{"formula": "Ca2Zn2As3", "sg": "C2/m", "xc": "ML-r2SCAN+rVV10", "hole mass [m_e]": 0.4}
{"formula": "Fm-3m BaF2(111) on Fm-3m ThGe(100)", "xc": "ML-r2SCAN+rVV10", "remark": "this method failed a lab check", "work of separation (WoS) [J m-2]": 0.8}